According to ML-r²SCAN+rVV10 and r²SCAN, trigonal Cd3Te2S in P31m, No. 157 has a highest longitudinal-optic (LO) polar mode frequency of 273 cm^-1. According to ML-r²SCAN+rVV10, LiCl(100) on K3VO4(100) [I-43m] has a shortest nearest-neighbour distance across the interface of 1.89 angstrom.